Surrogate-model predictions

ML-HSE06 run on beta-gallium sesquioxide, defect pair of a carbon atom occupying an oxygen lattice site and a germanium atom occupying a gallium lattice site (remark: shallow levels aren't counted) finished: transition level above valence band (+5/+1) = 1.95 eV
ML-estimated HSE06 run on zinc-blende gallium monoarsenide [F-43m], defect pair of a rhenium atom occupying a gallium lattice site and a sulfur atom occupying an arsenic lattice site (remark: shallow levels aren't counted) finished: transition level above valence band (+2/+1) = 0.12 eV